Rough figures, taken from calculations and perturbed at random

formula; space group; case; method; remark; result
monoclinic HfO2; P21/c; complex of substitutional Lu on the Hf sublattice and Si replacing a Hf atom; approximate HSE06; the host may rearrange around Lu_Hf–Si_Hf(+1); binding energy for Lu_Hf(0) + Si_Hf(+1) → Lu_Hf–Si_Hf(+1) 1.29 eV
zinc-blende GaAs; -; vacancy on the Ga sublattice adjacent to the Zn_Ga substitutional defect; approximate HSE06; "Zn_Ga–v_Ga can rearrange into a lower defect; v_Ga can rearrange into a lower defect"; pair binding energy at total charge -4 -0.61 eV
wurtzite GaN; -; Ga monovacancy immediately neighbouring interstitial H; approximate HSE06; -; E(+1/0) − E_VBM 0.66 eV
beta-Ga2O3; -; Ca_Ga-Hf_Ga pair; approximate HSE06; -; binding energy (positive if they attract) (Ca_Ga(-1) + Hf_Ga(+1) → Ca_Ga–Hf_Ga(0)) 0.71 eV
α-quartz SiO2; -; Hf_Si-Zr_Si pair; approximate HSE06; -; association energy for Hf_Si(0) + Zr_Si(-1) → Hf_Si–Zr_Si(-1) 0.61 eV
4H-SiC; -; 1NN complex of N at a site normally held by C with Cl at a site normally held by C; approximate HSE06; Cl_C–N_C(+4) may not be converged; thermodynamic +4/+3 level above the valence band 1.49 eV
AlN; -; +1 state of H in interstitial configuration, wurtzite; approximate r2SCAN; -; migration barrier (within the (0 0 1) plane) 0.83 eV
monoclinic ZrO2; P21/c; Cl on the O site paired with Nb substituting for Zr; approximate HSE06; the host may rearrange around Cl_O(+3); binding energy (positive if they attract) (Cl_O(+3) + Nb_Zr(+1) → Cl_O–Nb_Zr(+4)) -0.36 eV